BaCu2SnSeS3 in P2_12_12_1 by ML-r2SCAN (remark: without LO-TO splitting) => highest optical phonon frequency at Γ 353 1/cm
Rh4SnAs3 in Imm2 by ML-r2SCAN => estimated electronic band gap 0.0 eV
In2Au2Zn3 in C2/m by ML-r2SCAN => Drude plasma frequency 7.0 eV
Al2O3-Sc2O3-Ta2O5 glass (molar ratio 51:31:18) by an ML model of a learned potential => dens. 4.5 g/cm³
Nb5SbTe4 in I4/m by ML-r2SCAN => estimated electronic band gap 0.0 eV
Zr5Ti4Co21Mo6 in R3m by ML-r2SCAN => estimated electronic band gap 0.0 eV
CsSbO3 in Fd-3m by ML-r2SCAN => shear modulus of elasticity 81 GPa
Al2O3-MgO-SiO2 glass (molar ratio 22.7:42.9:34.4) by ML-r2SCAN+rVV10 (remark: a learned potential made the glass) => Young modulus 112 GPa